A machine-learned model estimated all of the following values to approximate the stated functional; they are not calculations or measurements. Some random noise has been added.

Question: For the beryllium–copper complex (Be_Si–Cu_Si) in zincblende SiC, what is the association energy for neutral pair from neutral constituents (energy released on pairing) in estimated HSE06? Answer: 0.61 eV.
In estimated HSE06, the binding energy E_b for neutral pair from neutral constituents (energy cost of separating the pair) associated with interstitial Co next to interstitial Mn in zinc-blende CdTe (F-43m) is 2.28 eV.
Note on the (H_O + V_O) complex in rutile titania: binding energy of the complex for neutral pair from neutral constituents (energy released on pairing) with estimated HSE06 is 1.05 eV.
For the segregation energy (minimum dopant energy over interface sites minus its energy within the semiconductor) for a single Cl interstitial where HfGe2 meets Si (110) (remark: an idealized interface), the estimated r2SCAN value is -3.2 eV.
In estimated HSE06, the Eb for neutral pair from neutral constituents (positive if bound) associated with a Co interstitial defect paired with a Sc interstitial defect in zinc-blende SiGe (alloy in an ordered configuration) is about 1.6 eV.
Note that the estimated HSE06 neutral-state binding energy for substitutional Ba on the Mo site paired with Si on the Mo sublattice at nearest-neighbour distance in monolayer MoS2 is 1.8 eV.
Based on estimated HSE06, the association energy for neutral defects (positive if bound) for Ca_Ge-Re_Ge in germanium is estimated at about 1.64 eV.
Estimated HSE06 E<sub>bind</sub> for neutral pair from neutral constituents (positive = bound) for the W<sub>i</sub>-Ta<sub>i</sub> complex in diamond-cubic Ge (Fd-3m): about 1.7 eV.
For a substitutional Te atom at the buried interface of amorphous Ga2O3-covered Si3Ge (001) (remark: an idealized interface; a learned potential made the glass), we find the estimated r2SCAN segregation energy (negative when the best interface site is more stable than a site inside the semiconductor) to be -1.2 eV.
In the estimated r2SCAN description of the Hf/Si (110) heterointerface hosting Al at an interstitial site (remark: an idealized interface), the segregation energy is -3.2 eV.
With exchange and correlation described by estimated r2SCAN, the segregation energy (dopant energy at the best interface site minus that inside the semiconductor) for the Au interstitial at the boundary between Si (100) and a film of Lu (remark: an idealized interface) is -3.4 eV.
Q: What is the estimated HSE06 association energy (neutral defects, energy cost of separating the pair) for H replacing O adjacent to a Zn interstitial in quartz-type GeO2? A: 2.12 eV.
With estimated r2SCAN, the interface segregation energy (lowest-energy interface site minus semiconductor bulk site) for a substitutional C atom where Ti (hcp) meets Ge (110) (remark: an idealized interface) is about -1.64 eV.
With the estimated HSE06 functional, the association energy for neutral defects (energy released on pairing) for a Cl interstitial defect adjacent to a Be-for-In substitution in CuAu-I ordered In$_{0.5}$Ga$_{0.5}$As (alloy with ordered site occupancy) works out to 0.47 eV.
Here the interface segregation energy for P substituting for Si at the interface of CuS2 on Si (110) (remark: an idealized interface) is given by estimated r2SCAN as -0.6 eV.
